Approximate values: calculated results with some random noise added.

The value we adopt for the approximate HSE06 migration barrier (in all three dimensions) of migration of the Si_In–V_In pair in zinc-blende indium(III) phosphide (q=-2) is 3.20 eV.
The approximate r2SCAN value of the migration barrier (along [0 0 1]) for Ti hopping between interstitial positions in rutile stannic oxide (q=+3, unpaired electrons: 1) (remark: At the lowest form or the saddle a carrier is only weakly bound, and spreads over much of the supercell) is 0.54 eV.
With the approximate r2SCAN functional, the migration barrier (within the (0 0 1) plane) for Hf hopping between interstitial positions in rutile germanium oxide (q=+2) (remark: At the lowest form or the saddle a carrier is only weakly bound, and spreads over much of the supercell) works out to 3.1 eV.
The approximate HSE06 result for the migration barrier (within the (1 1 1) plane) of S hopping between interstitial positions in rock-salt magnesia (q=+2) is about 0.85 eV.
